Neural-network predictions for materials that may not exist (not first-principles results).

We ran ML-r2SCAN+U on BaCo2GeO6 (Pbcm) and found that its splitting between the lowest CB and the next like-spin CB is 0.01 eV.